Machine-learning estimates, not calculations

Task: estimate the surrogate r2SCAN+rVV10 result for P63/mmc Tm(0001) on Fm-3m Tl2PtCl6(111) (remark: this method failed a lab check: work of separation).
Answer: ideal work of separation 2.76 J/m²

Task: estimate the surrogate r2SCAN+rVV10 result for SrPd$_2$(100) deposited on LiTl(100).
Answer: ideal work of separation 1.77 J/m²

Task: estimate the surrogate r2SCAN+rVV10 result for scandium diboride (10$\bar{1}$1) covered by silver(001) (remark: this method has passed no lab check, and failed one on pairs that react).
Answer: ideal work of separation 2.18 J/m²

Task: estimate the surrogate r2SCAN+rVV10 result for strontium titanate (100) deposited on CuBSe$_2$(101).
Answer: ideal work of separation 0.72 J/m²

Task: estimate the surrogate r2SCAN+rVV10 result for dimolybdenum nitride (101) deposited on tantalum nitride (11$\bar{2}$0) [P$\bar{6}$2m].
Answer: ideal work of separation 3.75 J/m²

Task: estimate the surrogate r2SCAN+rVV10 result for hexagonal cobalt(10$\bar{1}$1) deposited on hexagonal lanthanum(0001).
Answer: ideal work of separation 3.34 J/m²

Q: What does surrogate r2SCAN+rVV10 give for P-6m2 MoP(10-10) on Fd-3m C(111) (remark: this method failed a lab check: work of separation)?
A: The ideal work of separation is 4.66 J/m².

Q: What does surrogate r2SCAN+rVV10 give for dirhodium phosphide (110) deposited on indium antimonide (100) (remark: this method failed a lab check: work of separation)?
A: The ideal work of separation is 1.74 J/m².

Task: estimate the surrogate r2SCAN+rVV10 result for copper(100) deposited on Mo$_3$B$_2$(110).
Answer: ideal work of separation 4.18 J/m²

Q: What does surrogate r2SCAN+rVV10 give for platinum(110) deposited on LiAlGe(110) (remark: this method failed a lab check: work of separation)?
A: The ideal work of separation is 3.94 J/m².

Q: What does surrogate r2SCAN+rVV10 give for Ba$_3$Nb$_2$O$_8$(0001) deposited on actinium oxybromide (001)?
A: The ideal work of separation is 0.15 J/m².

Q: What does surrogate r2SCAN+rVV10 give for titanium monoboride (101) deposited on aluminum nitride (10$\bar{1}$0) (remark: this method failed a lab check: work of separation)?
A: The ideal work of separation is 3.16 J/m².

Q: What does surrogate r2SCAN+rVV10 give for titanium disilicide (111) [Fddd] deposited on monoclinic molybdenum dioxide (10$\bar{1}$)?
A: The ideal work of separation is 1.68 J/m².

Q: What does surrogate r2SCAN+rVV10 give for AlB2-type yttrium disilicide (10$\bar{1}$1) deposited on tantalum borate (110) (remark: this method failed a lab check: work of separation)?
A: The ideal work of separation is 0.84 J/m².

Task: estimate the surrogate r2SCAN+rVV10 result for Pnma TiSi(210) on P6222 TaGe2(10-10).
Answer: ideal work of separation 2.8 J/m²

Q: What does surrogate r2SCAN+rVV10 give for tantalum(100) deposited on sodium magnesium fluoride (101) (remark: this method failed a lab check: work of separation)?
A: The ideal work of separation is 0.87 J/m².

Q: What does surrogate r2SCAN+rVV10 give for beryllium sulfide (110) deposited on cobalt chromite (110)?
A: The ideal work of separation is 1.62 J/m².

Q: What does surrogate r2SCAN+rVV10 give for TiIr$_3$(110) deposited on Fe$_3$Al$_2$Si$_4$(021)?
A: The ideal work of separation is 4.84 J/m².

Q: What does surrogate r2SCAN+rVV10 give for platinum silicide (111) covered by strontium(001) (remark: this method has passed no lab check, and failed one on pairs that react)?
A: The ideal work of separation is 2.19 J/m².

Q: What does surrogate r2SCAN+rVV10 give for Ccce AuSn4(001) on Pm-3n Mo3Ga(100)?
A: The ideal work of separation is 2.96 J/m².

Task: estimate the surrogate r2SCAN+rVV10 result for Fd-3m ScNi2(100) on Pm-3m Ti3AlN(100).
Answer: ideal work of separation 3.48 J/m²

Q: What does surrogate r2SCAN+rVV10 give for tungsten monoboride (001) deposited on tantalum disilicide (10$\bar{1}$0)?
A: The ideal work of separation is 3.55 J/m².

Task: estimate the surrogate r2SCAN+rVV10 result for sodium chloride (110) deposited on calcium iodide (0001).
Answer: ideal work of separation 0.18 J/m²

Task: estimate the surrogate r2SCAN+rVV10 result for P63/m Nb3Se4(10-10) on Pm-3n Nb3Pt(100).
Answer: ideal work of separation 2.15 J/m²

Task: estimate the surrogate r2SCAN+rVV10 result for P-3m1 Ag2F(10-10) on P63/mmc YCuO2(10-10) (remark: this method failed a lab check: work of separation).
Answer: ideal work of separation 1.17 J/m²

Task: estimate the surrogate r2SCAN+rVV10 result for Cu(001) on CaMoO4(112) (scheelite structure) (remark: this method failed a lab check: a work of adhesion's change between two substrates).
Answer: ideal work of separation 0.76 J/m²

Task: estimate the surrogate r2SCAN+rVV10 result for P42/mnm Ti2N(110) on R-3m Ba3Nb2O8(0001) (remark: this method failed a lab check: work of separation).
Answer: ideal work of separation 1.18 J/m²

Q: What does surrogate r2SCAN+rVV10 give for Nb$_2$B$_3$(010) deposited on silver gallium telluride (101) (remark: this method failed a lab check: work of separation)?
A: The ideal work of separation is 2.4 J/m².

Q: What does surrogate r2SCAN+rVV10 give for P-3m1 Ta2C(0001) on Pm-3m Sc3InN(111)?
A: The ideal work of separation is 4.45 J/m².

Q: What does surrogate r2SCAN+rVV10 give for platinum(111) deposited on Co$_2$FeAl(100)?
A: The ideal work of separation is 4.89 J/m².

Task: estimate the surrogate r2SCAN+rVV10 result for copper(111) deposited on sodium yttrium sulfide (0001) (remark: this method failed a lab check: work of separation).
Answer: ideal work of separation 0.42 J/m²

Task: estimate the surrogate r2SCAN+rVV10 result for YPt$_2$(110) deposited on germanium(110) (remark: this method failed a lab check: work of separation).
Answer: ideal work of separation 2.39 J/m²